Surrogate-model predictions

surrogate HSE06 run on α-Al2O3 (R-3c), Zn_Al-O_i complex finished: stabilization energy of the pair in Zn_Al(+1) + O_i(+1) → Zn_Al–O_i(+2) = 0.37 eV
ML-HSE06 run on wurtzite GaN, substitutional silicon on the gallium sublattice next to a missing nitrogen atom finished: fixed-charge binding energy for Si_Ga(+1) + v_N(+1) → Si_Ga–v_N(+2) = -0.93 eV
ML-predicted HSE06 run on wurtzite AlN, As_N-B_Al pair finished: binding energy evaluated at the valence band's top = 1.94 eV
ML-HSE06 run on silicon, interstitial F next to interstitial Fe finished: binding energy (positive if they attract) (F_i(-1) + Fe_i(+1) → F_i–Fe_i(0)) = 1 eV
ML-estimated HSE06 run on 4H-SiC, Ag on Si's site next to P on Si's site finished: binding energy with pair and constituents neutral = 2.88 eV
estimated HSE06 run on monoclinic HfO2 (P21/c), Al on Hf's site next to Cd on Hf's site finished: binding energy of the 0 complex = 1.25 eV
ML-HSE06 run on β-Ga2O3, nearest-neighbour pair of Sr occupying one Ga site and Ti occupying one Ga site finished: defect-pair binding energy for Sr_Ga(0) + Ti_Ga(+1) → Sr_Ga–Ti_Ga(+1) = 0.39 eV
estimated HSE06 run on bulk hexagonal BN, Zn_B substitutional defect in the first coordination shell of interstitial Na finished: energy lowering upon pairing, Zn_B(-1) + Na_i(+1) → Zn_B–Na_i(0) = 1.72 eV
ML-predicted HSE06 run on monoclinic ZrO2, zinc atom occupying a zirconium site beside chlorine replacing an oxygen atom finished: fixed-charge binding energy for Cl_O(+1) + Zn_Zr(-2) → Cl_O–Zn_Zr(-1) = 1.81 eV